Machine-learning estimates, not calculations

Task: estimate the estimated HSE06 hybrid DFT result for As on Hf's site next to Mg on Hf's site in monoclinic HfO2 (space group P21/c).
Answer: pairing energy (positive means attraction) for n-type limit, E_F = E_c -0.9 eV

Task: estimate the ML-estimated HSE06 hybrid DFT result for a pair made of a substitutional Zn impurity at the Ga site and a substitutional Cl impurity at the As site (ZnGa–ClAs) in zinc blende gallium arsenide (space group F-43m).
Answer: pairing energy (positive means attraction) for neutral defects 1.73 eV

Task: estimate the surrogate HSE06 hybrid DFT result for B on La's site next to interstitial Cr in hexagonal La2O3 (space group P-3m1).
Answer: pairing energy (positive means attraction) for B_La⁻² + Crᵢ⁻¹ ⇌ (B_La–Crᵢ)⁻³ 1.71 eV

Q: What does surrogate HSE06 hybrid DFT give for a pair made of Pd on a lattice site and Bi on a lattice site (PdGe–BiGe) in diamond-cubic germanium?
A: The pairing energy (positive means attraction) for neutral defects is 0.86 eV.

Q: What does estimated HSE06 hybrid DFT give for a pair made of the Na interstitial and a substitutional Ga impurity at the Si site (Naᵢ–Ga_Si) in 4H-silicon carbide (space group P6₃mc)?
A: The pairing energy (positive means attraction) for neutral defects is 3.58 eV.

Q: What does estimated HSE06 hybrid DFT give for Ca on Ga's site next to Hf on Ga's site in wurtzite GaN (space group P63mc)?
A: The pairing energy (positive means attraction) for neutral defects is 3.28 eV.

Q: What does estimated HSE06 hybrid DFT give for a pair made of a substitutional Sn impurity at the Al site and a substitutional N impurity at the O site (SnAl–NO) in sapphire (alumina)?
A: The pairing energy (positive means attraction) for N_O⁺³ + Sn_Al⁺¹ ⇌ (N_O–Sn_Al)⁺⁴ is -1.12 eV.

Q: What does ML-predicted HSE06 hybrid DFT give for a pair made of the Fe interstitial and a substitutional Zr impurity at the Ga site (Feᵢ–Zr_Ga) in InGaZnO₄ (IGZO) (space group P2/m) (alloy with ordered site occupancy)?
A: The pairing energy (positive means attraction) for Zr_Ga⁺¹ + Feᵢ⁺² ⇌ (Zr_Ga–Feᵢ)⁺³ is -0.56 eV.

Q: What does ML-predicted HSE06 hybrid DFT give for a pair made of a substitutional Zn impurity at the Si site and a substitutional W impurity at the Zr site (ZnSi–WZr) in zircon (ZrSiO₄)?
A: The pairing energy (positive means attraction) for W_Zr⁺² + Zn_Si⁻² ⇌ (W_Zr–Zn_Si)⁰ is 1.86 eV.

Task: estimate the ML-HSE06 hybrid DFT result for a pair made of a substitutional W impurity at the Al site and a substitutional Ga impurity at the Al site (WAl–GaAl) in wurtzite aluminum nitride (space group P6₃mc).
Answer: pairing energy (positive means attraction) for Ga_Al⁰ + W_Al⁺³ ⇌ (Ga_Al–W_Al)⁺³ -0.11 eV

Q: What does ML-predicted HSE06 hybrid DFT give for a pair made of a substitutional B impurity at the Si site and a substitutional Al impurity at the Si site (BSi–AlSi) in HfSiO₄ (hafnium silicate) (space group I4₁/amd)?
A: The pairing energy (positive means attraction) for neutral defects is 1.1 eV.

Task: estimate the ML-predicted HSE06 hybrid DFT result for Na on Mg's site next to interstitial Fe in MgO (space group Fm-3m).
Answer: pairing energy (positive means attraction) for Na_Mg⁻¹ + Feᵢ⁺² ⇌ (Na_Mg–Feᵢ)⁺¹ 1.13 eV

Task: estimate the surrogate HSE06 hybrid DFT result for B on In's site next to Ti on In's site in zinc-blende InP (space group F-43m).
Answer: pairing energy (positive means attraction) for B_In⁰ + Ti_In⁰ ⇌ (B_In–Ti_In)⁰ -0.02 eV

Task: estimate the surrogate HSE06 hybrid DFT result for a pair made of the Cl interstitial and a substitutional Te impurity at the O site (Clᵢ–Te_O) in α-tin monoxide (space group P4/nmm).
Answer: pairing energy (positive means attraction) for Te_O⁰ + Clᵢ⁺¹ ⇌ (Te_O–Clᵢ)⁺¹ 0.29 eV

Task: estimate the surrogate HSE06 hybrid DFT result for Zn on Ce's site next to interstitial C in ceria (CeO2) (space group Fm-3m).
Answer: pairing energy (positive means attraction) for Zn_Ce⁻² + Cᵢ⁺⁴ ⇌ (Zn_Ce–Cᵢ)⁺² 2.87 eV

Q: What does ML-estimated HSE06 hybrid DFT give for a pair made of the Ni interstitial and the Cr interstitial (Niᵢ–Crᵢ) in cubic indium oxide?
A: The pairing energy (positive means attraction) for Crᵢ⁺² + Niᵢ⁺¹ ⇌ (Crᵢ–Niᵢ)⁺³ is -0.53 eV.

Task: estimate the estimated HSE06 hybrid DFT result for a pair made of a substitutional P impurity at the Zr site and a substitutional Be impurity at the Zr site (PZr–BeZr) in baddeleyite (zirconia).
Answer: pairing energy (positive means attraction) for Be_Zr⁺¹ + P_Zr⁺¹ ⇌ (Be_Zr–P_Zr)⁺² 0.9 eV

Task: estimate the estimated HSE06 hybrid DFT result for a pair made of the K interstitial and the Cl interstitial (Kᵢ–Clᵢ) in diamond cubic silicon.
Answer: pairing energy (positive means attraction) for Clᵢ⁰ + Kᵢ⁺¹ + e⁻ ⇌ (Clᵢ–Kᵢ)⁰ 0.57 eV

Q: What does ML-estimated HSE06 hybrid DFT give for a pair made of the Li interstitial and the Li interstitial (Liᵢ–Liᵢ) in beta-gallium oxide?
A: The pairing energy (positive means attraction) for Liᵢ⁺¹ + Liᵢ⁺¹ ⇌ (Liᵢ–Liᵢ)⁺² is -0.19 eV.

Q: What does estimated HSE06 hybrid DFT give for a pair made of a substitutional Zn impurity at the Y site and a substitutional Hf impurity at the Y site (ZnY–HfY) in cubic yttrium oxide?
A: The pairing energy (positive means attraction) for Hf_Y⁰ + Zn_Y⁻³ ⇌ (Hf_Y–Zn_Y)⁻³ is 0.48 eV.

Task: estimate the ML-predicted HSE06 hybrid DFT result for a pair made of a substitutional Cl impurity at the O site and a substitutional Ba impurity at the Sr site (ClO–BaSr) in antiferrodistortive strontium titanate.
Answer: pairing energy (positive means attraction) for neutral defects -0.21 eV

Q: What does surrogate HSE06 hybrid DFT give for B on Ge's site next to Mg on Ge's site in rutile GeO2 (space group P42/mnm)?
A: The pairing energy (positive means attraction) for B_Ge⁻¹ + Mg_Ge⁻¹ ⇌ (B_Ge–Mg_Ge)⁻² is 0.37 eV.

Q: What does surrogate HSE06 hybrid DFT give for Ga on Si's site next to Na on Si's site in α-quartz SiO2 (space group P3221)?
A: The pairing energy (positive means attraction) for n-type limit, E_F = E_c is -2.19 eV.

Q: What does ML-estimated HSE06 hybrid DFT give for a pair made of interstitial O and a substitutional Sn impurity at the Al site (Oᵢ–Sn_Al) in rhombohedral lanthanum aluminate?
A: The pairing energy (positive means attraction) for Sn_Al⁺¹ + Oᵢ⁰ ⇌ (Sn_Al–Oᵢ)⁺¹ is -0.1 eV.

Q: What does ML-HSE06 hybrid DFT give for a pair made of the F interstitial and a substitutional Mg impurity at the Zn site (Fᵢ–Mg_Zn) in wurtzite zinc oxide (space group P6₃mc)?
A: The pairing energy (positive means attraction) for Mg_Zn⁰ + Fᵢ⁺¹ ⇌ (Mg_Zn–Fᵢ)⁺¹ is 0.23 eV.

Q: What does ML-estimated HSE06 hybrid DFT give for a pair made of a substitutional Cl impurity at the As site and a substitutional Ba impurity at the B site (ClAs–BaB) in zinc blende boron arsenide?
A: The pairing energy (positive means attraction) for Ba_B⁰ + Cl_As⁺² ⇌ (Ba_B–Cl_As)⁺² is 1.49 eV.

Q: What does ML-estimated HSE06 hybrid DFT give for a pair made of the vanadium interstitial and the N interstitial in zinc blende Si₀.₅Ge₀.₅ (space group F-43m) (alloy with ordered site occupancy)?
A: The pairing energy (positive means attraction) for neutral defects is 1.91 eV.

Task: estimate the estimated HSE06 hybrid DFT result for Fe on Sc's site next to Zr on Sc's site in cubic Sc2O3 (space group Ia-3).
Answer: pairing energy (positive means attraction) for neutral defects 2.4 eV

Task: estimate the ML-estimated HSE06 hybrid DFT result for a pair made of the Be interstitial and a substitutional Hf impurity at the Si site (Beᵢ–Hf_Si) in beta-silicon nitride.
Answer: pairing energy (positive means attraction) for p-type limit, E_F = E_v 0.46 eV